Rough figures, taken from calculations and perturbed at random.

The segregation energy from bulk GaN that approximate r2SCAN assigns to the Al$_{0.25}$Ga$_{0.75}$N/GaN(0001) heterojunction with an interfacial Bi_N defect (2D concentration of 0.95×10¹⁴ atoms per cm²) is -0.02 eV.
If approximate HSE06 is used for the V$_\text{F}$-La$_\text{Ca}$ associate in CaF$_{2}$ (Fm$\bar{3}$m), the resulting (-1/-2) charge transition level below the CBM is 0.1 eV.
In the case of the O$_\text{N}$-Fe$_\text{Ga}$ associate in wurtzite GaN (P6$_{3}$mc), the binding energy E$_{b}$ for neutral pair from neutral constituents (energy released on pairing) from approximate HSE06 is 1.04 eV.
At the approximate r2SCAN+rVV10 with HSE06 band edges level, the CBM of ZrNI relative to BiBrTe for a zirconium nitride iodide/BiBrTe heterobilayer is about 0.27 eV.
For the O$_\text{i}$-H$_\text{i}$ associate in m-ZrO$_{2}$, the approximate HSE06 binding energy E$_{b}$ for (H$_\text{i}$–O$_\text{i}$)[-1] formed from H$_\text{i}$[+1] + O$_\text{i}$[-2] (energy released on pairing) is 0.8 eV.
What does approximate HSE06 with spin–orbit coupling give for the VBM of InAs$_{0.625}$P$_{0.375}$ relative to In$_{0.25}$Al$_{0.75}$As$_{0.625}$P$_{0.375}$ of an InAs$_{0.625}$P$_{0.375}$/In$_{0.25}$Al$_{0.75}$As$_{0.625}$P$_{0.375}$ heterostructure on a (001) InP substrate? about 0.49 eV.
